Surrogate-model predictions

- rhombohedral MoB2 (10-14)/cubic Mg2Sn (111) junction: ML-estimated r²SCAN+rVV10 (remark: this method failed a lab check: work of separation) interfacial work of separation 1.55 J m-2
- cubic ZrIr3 (100)/bcc K (111) junction: ML-estimated r²SCAN+rVV10 interfacial work of separation 1.6 J m-2